# Surrogate-model predictions for possibly hypothetical materials (not first-principles results)

When F on Li's site in Li2MgBr4 [Cmmm] (in the growth that favours it most) is calculated with ML-r2SCAN with HSE06 band edges (remark: further charges may be stable), the formation energy with the Fermi level at midgap is 1.58 eV.
When Na on Cd's site in Mg4CdS5 [I-4m2] (in the growth that favours it most) is calculated with ML-r2SCAN with HSE06 band edges (remark: further charges may be stable), the formation energy with the Fermi level at midgap is 0.48 eV.
When the sulfur self-interstitial (S$_\text{i}$) in triclinic C$_{14}$H$_{17}$N$_3$O$_4$S [P$\bar{1}$, no. 2] (in the growth limit that most favours this defect) is calculated with ML-r2SCAN with HSE06 band edges (remark: further charges may be stable), the formation energy with the Fermi level at midgap is 1.05 eV.
When interstitial O in LiTaO3 [R-3] (in the growth that favours it most) is calculated with ML-r2SCAN with HSE06 band edges (remark: further charges may be stable), the formation energy with the Fermi level at midgap is 2.30 eV.